Machine-learning estimates, not calculations

{"compound": "2H-AlN", "system": "Cl_i-Si_Al", "method": "ML-HSE06", "remark": "shallow levels aren't counted", "(+/0) defect level above the top of the valence band [eV]": 2.74}
{"compound": "c-In2O3", "system": "C_i-Ba_In", "method": "ML-predicted HSE06", "remark": "shallow levels aren't counted", "(3+/+) defect level above the top of the valence band [eV]": 2.23}
{"compound": "monoclinic ordered Hf0.5Zr0.5O2", "space_group": "Pc", "system": "Fe_Zr-B_Zr, an ordered alloy", "method": "ML-estimated HSE06", "remark": "shallow levels aren't counted", "acceptor ionization energy (0/-) [eV]": 1.22}
{"compound": "rock-salt MgO", "system": "K_i-Cu_Mg", "method": "surrogate HSE06", "remark": "shallow levels aren't counted", "(+/0) defect level above the top of the valence band [eV]": 3.11}
{"compound": "CuAu-I ordered In0.5Ga0.5As", "space_group": "P-4m2", "system": "Co_i-Be_Ga, an ordered alloy", "method": "ML-predicted HSE06", "remark": "shallow levels aren't counted", "(+/0) defect level above the top of the valence band [eV]": 0.4}
{"compound": "zinc-blende GaAs", "space_group": "F-43m", "system": "Mn_i-Be_i", "method": "ML-predicted HSE06", "remark": "shallow levels aren't counted", "(+/0) defect level above the top of the valence band [eV]": 1.05}
{"compound": "rutile GeO2", "space_group": "P42/mnm", "system": "B on Ge's site next to interstitial Ni", "method": "surrogate HSE06", "remark": "shallow levels aren't counted", "(+/0) defect level above the top of the valence band [eV]": 2.44}
{"compound": "monoclinic ZrO2", "space_group": "P21/c", "system": "N on O's site next to interstitial Mn", "method": "ML-predicted HSE06", "remark": "shallow levels aren't counted", "acceptor ionization energy (0/-) [eV]": 4}